Rough figures, taken from calculations and perturbed at random

SiC (space group P63mc), migration of interstitial magnesium, 4H, charge +2 by approximate r2SCAN => hopping barrier for long-range diffusion (within the (0 0 1) plane) 2.89 eV
MgO (space group Fm-3m), calcium migration by the vacancy mechanism, rock-salt, on Mg's site, paired with a vacancy of Mg, charge -2 by approximate r2SCAN => migration barrier (in all three dimensions) 2.58 eV